# Properties predicted by machine learning for known or invented materials (not simulated directly)

We ran ML-r²SCAN on the (Al_Si + Si_Al) defect complex in OAlSi (Pnma, no. 62) (charge: 0) and found that its antisite pair formation energy (nearby sites) is 1.87 eV.
We ran ML-r²SCAN on the (Zn_Ti + Ti_Zn) defect complex in Zn12TiGe5O24 (P1, no. 1) (charge: 0) and found that its antisite pair formation energy (nearby sites) is 1.12 eV.
When the (Co_Y + Y_Co) defect complex in YMg3Co8 (R3m, no. 160) (charge: 0) is calculated with ML-r²SCAN, the antisite pair formation energy (nearby sites) is 1.15 eV.
When the (U_Ta + Ta_U) defect complex in U2TaCo9 (P4/mmm, no. 123) (charge: 0) is calculated with ML-r²SCAN, the antisite pair formation energy (nearby sites) is -0.08 eV.
We ran ML-r²SCAN on the (Mn_Pt + Pt_Mn) defect complex in Mn4Ag3Pt3 (P4bm, no. 100) (charge: 0) and found that its antisite pair formation energy (nearby sites) is 0.49 eV.
When the (Si_Se + Se_Si) defect complex in ordered Si0.5Ge0.5Se2 (P1, no. 1) (charge: 0) is calculated with ML-r2SCAN+rVV10, the antisite pair formation energy (nearby sites) is 3.78 eV.
When Li and Mg on each other's sites in LiMg2Cu (Fm-3m) (charge: 0) is calculated with ML-r²SCAN, the antisite pair formation energy (nearby sites) is 0.16 eV.
We ran ML-r²SCAN on the (Nb_Ru + Ru_Nb) defect complex in Nb5Ru4Si4 (I4/m, no. 87) (charge: 0) and found that its antisite pair formation energy (nearby sites) is 0.79 eV.